# Estimates from a network trained on simulations (not simulated directly)

Crystal; Symmetry; Functional; Remark; Result
amorphous Si78Ca14B8 oxynitride with 50% N; -; ML-r2SCAN with HSE06's shift; "a learned potential made the glass; this method failed a lab check"; predicted Tauc bandgap Eg 5.10 eV
MgAl2B2; C2/m, No. 12; ML-r2SCAN; -; G-modulus 68 GPa
WB2/ZnTe(001) stack; -; ML-r2SCAN; -; interface energy E_int 1.88 J m-2
Li6MoN4; P42/nmc; ML-r2SCAN; -; low-frequency dielectric constant 9.9